BrLa0.22Nd0.78O5Te2 (RT): ML-estimated index of refraction = 2.1
Among its properties, CaIrF<sub>6</sub> (R-3, No. 148) has an ML-estimated refractive index of 1.54.
Summary
K<sub>2</sub>NaAlCO<sub>5</sub>
ML-estimated refractive index: 1.57